Calculated results with some random noise added

With approximate HSE06, we obtain for interstitial F next to interstitial H in monoclinic ZrO2 (remark: F_i–H_i can rearrange into a lower defect; the host may rearrange around F_i(0); F_i can rearrange into a lower defect) a binding energy (positive if they attract) (between neutral defects) of 4.7 eV.
With approximate HSE06, we obtain for the nearest-neighbour pair of C at a site normally held by B and C on the B sublattice in BN (space group F-43m) a defect-pair binding energy for C_B(0) + C_B(+1) → C_B–C_B(+1) of 0.64 eV.
Calculations on a complex of substitutional C on the Si sublattice and a Ge atom occupying a Si site in α-quartz SiO2 with approximate HSE06 yield a binding energy of the 0 complex of 0.5 eV.
Calculations on Sr on La's site next to interstitial H in hexagonal La2O3 with approximate HSE06 yield a binding energy at E_F = mid-gap of 0.62 eV.
With approximate HSE06, we obtain for Ge at a Ga site paired with N at an O site in monoclinic Ga2O3 a distance of the +2/+1 level below the conduction band of 3.19 eV.
With approximate HSE06, we obtain for a H_i interstitial next to an oxygen interstitial in crystalline InGaZnO4, with Ga and Zn ordered in rows a pair binding energy at total charge -1 of 1.84 eV.
With approximate r2SCAN, we obtain for Pd substituting Ti and migrating via a Ti vacancy in TiSi2 (C54) an activation energy for migration (in all three dimensions) of 4.05 eV.
Calculations on a vacant O site beside a Ti_Mg substitution in MgO (space group Fm-3m) with approximate HSE06 yield a location of ε(+2/+1) above the valence band edge of 2.96 eV.
Calculations on Ti substituting for Hf immediately neighbouring a single Si atom replacing Hf in monoclinic HfO2 with approximate HSE06 (remark: Si_Hf–Ti_Hf(-4) may not be converged; some electrons of Si_Hf(-2) may be the host's own) yield an energy gain upon Si_Hf(-2) + Ti_Hf(-2) → Si_Hf–Ti_Hf(-4) of -0.31 eV.
With approximate HSE06, we obtain for the nearest-neighbour pair of an empty B lattice site and Si on the As sublattice in c-BAs a E_B (neutral) of 0.95 eV.
With approximate r2SCAN, we obtain for Mo migration by the interstitial mechanism in BeO (space group P63mc) (wurtzite, charge +2, unpaired electrons: 2) a migration enthalpy (within the (0 0 1) plane) of 1.26 eV.
With approximate HSE06, we obtain for a nearest-neighbor pair of an extra, interstitial hydrogen atom and the phosphorus vacancy in zinc-blende GaP (remark: v_P–H_i can rearrange into a lower defect; v_P can rearrange into a lower defect) a binding energy (positive if they attract) (Fermi level at the valence band's top) of 1.21 eV.
Calculations on Al(i)(+1) in Ge (diamond-cubic) with approximate HSE06 yield a migration barrier (in all three dimensions) of 1.57 eV.
With approximate HSE06, we obtain for one H atom in an interstitial position immediately neighbouring the V_O defect in tetragonal SrTiO3 (remark: sensitive to the host's soft mode; the perfect host can distort, which the reference lacks; the atom fills the vacancy) a pair binding energy at total charge +1 of 2.04 eV.
Calculations on N on S's site next to Ta on Mo's site in molybdenite (MoS2) (space group P63/mmc) with approximate HSE06 yield a neutral binding energy of 0.95 eV.
With approximate HSE06, we obtain for the 1NN complex of Ti occupying one Al site with O at a site normally held by N in wurtzite AlN (space group P63mc) a position of the 0/-1 level above the VBM of 5.09 eV.